# Estimates from a network trained on simulations for real and hypothetical materials

Crystal	Space group	System	Theory	Remark	Result
Cs2Ca2SbAsO6	P21, No. 4	temperature: 300	ML-r2SCAN meta-GGA	-	average LTC at 300 K excluding isotope scattering, from r2SCAN Boltzmann transport calculations 0.78 W/m·K
a-Nb23.7Hf8.3O52.4N15.6	-	-	ML-r²SCAN+rVV10	a learned potential made the glass	ΔE_form -2.67 eV per atom